Provenance: each value below was estimated by a machine-learned model emulating the named method, and none was calculated or measured. Some random noise has been added.

System: a defect pair in monolayer MoTe2 with Sb occupying one Mo site next to an adsorbed Ti atom; functional: ML-HSE06; complex binding energy (sum of the two neutral formation energies minus that of the neutral pair): 2.7 eV.
Using ML-HSE06, we find that the binding energy (drop in energy from two distant neutral defects to one neutral pair) for the nearest-neighbour configuration of the Pd interstitial and Mo at a site normally held by Si in 3C-SiC is about 2.5 eV.
Q: What is the ML-HSE06 pair binding energy (energy of the isolated neutral defects minus that of the neutral pair) for the 1NN complex of the Ru_i defect with Sc substituting for Ge in rutile GeO2? A: 3.5 eV.
Method: ML-HSE06; property: pairwise binding energy; structure: the Br-on-O substitution and one B atom in an interstitial position in adjacent positions in the monoclinic HfO2 lattice (remark: all defects neutral); value: -1.31 eV.
The binding energy (separated minus paired, all defects neutral) obtained with ML-HSE06 for one Mo atom in place of a host Ga atom in the first coordination shell of N substituting for As in zinc-blende GaAs is about 0.9 eV.
Modelling the B monovacancy adjacent to Sn at a site normally held by B in bulk hexagonal BN (remark: all defects neutral) with ML-HSE06, one finds that the defect-defect binding energy is about 6.6 eV.
For the pair binding strength (energy by which the neutral pair lies below its separate neutral constituents) of vanadium occupying one Al site as a nearest neighbour of the Sb-on-Al substitution in AlAs (F-43m), ML-HSE06 yields 0.98 eV.
Evaluating the binding energy (energy released when two neutral defects form a neutral pair) for O at an interstitial site as a nearest neighbour of Sr on the Zn sublattice in ZnS with ML-HSE06 gives about 0.97 eV.
As for a complex of the Pt_Ga substitutional defect and Te on the As sublattice at nearest-neighbour separation in InGaAs2, the pair binding strength (energy by which the neutral pair lies below its separate neutral constituents) with ML-HSE06 comes out at 0.8 eV.
System: SnO (P4/nmm) containing the F-on-O substitution and an extra W atom between lattice sites as nearest neighbours; functional: ML-HSE06; pair stabilization energy (energy saved by combining two neutral defects into a neutral complex): about -0.42 eV.
The table lists the ML-HSE06 neutral-pair binding energy for the nearest-neighbour configuration of Bi on the Be sublattice and Cu on the Be sublattice in wurtzite BeO as about 6.4 eV.
For the O monovacancy and Nb on the La sublattice in adjacent positions in the hexagonal La2O3 lattice, the binding energy (separated minus paired, all defects neutral) expected from ML-HSE06 is 0.4 eV.
Within ML-HSE06, the pair stabilization energy (energy saved by combining two neutral defects into a neutral complex) for BN (F-43m) with the Mg-on-B substitution sitting right next to a vacant B site comes to about 1.5 eV.
Method: ML-HSE06; property: pair dissociation energy (energy needed to split the neutral pair into isolated neutral defects); structure: the nearest-neighbour configuration of an extra Na atom between lattice sites and the Cu-on-Al substitution in rhombohedral LaAlO3; value: about 4.3 eV.
Our ML-HSE06 estimate of the pairwise binding energy for the 1NN complex of Pt occupying one Si site with Zn substituting for Si in zircon, ZrSiO4 (remark: all defects neutral) is 2.0 eV.
ML-HSE06 predicts the defect binding energy (pair and separate parts all uncharged, positive means bound) for substitutional Co on the Zn site and an extra Ni atom between lattice sites on neighbouring sites in zinc-blende ZnSe to be about 1.56 eV.
Modelling an interstitial O atom immediately neighbouring Te occupying one O site in SnO2 with ML-HSE06, one finds that the neutral-pair binding energy is 3.1 eV.
